Machine-learning estimates for real and hypothetical materials:

CdBeSi2As4 [P63/m] (at 300 K) was studied in ML-DFT (r2SCAN), where its lattice thermal diffusivity α_L equals 8 mm²/s.